Learned estimates of DFT results for materials that may not exist (not first-principles results)

ML-r2SCAN+rVV10 run on Tl (101̄0)/1L h-BN finished: work of separation without relaxation = 0.3 J/m2